Machine-learning estimates, not calculations

ML-r2SCAN+rVV10 gives Pm-3m ThRh3(100) on Fm-3m Au(111) a work of separation of 3.16 J/m².

ML-r2SCAN+rVV10 predicts that P3₂21 SiO₂ (101̄0) covered by Fdd2 PdF₄ (010) has a work of separation of 2.62 J/m².

ML-r2SCAN+rVV10 predicts that Cmcm AgCuS (010) covered by Pm3̄m BaMoO₃ (100) (remark: this method failed a lab check: work of separation) has a work of separation of 0.99 J/m².

ML-r2SCAN+rVV10 gives I4̄2m Cu₂CdGeSe₄ (001) covered by R3̄m NaN₃ (011̄2) a work of separation of 0.31 J/m².